## W-Sn compound WSn (P4/nmm, no. 129)
ML-r2SCAN results
plasma frequency: 3.50 eV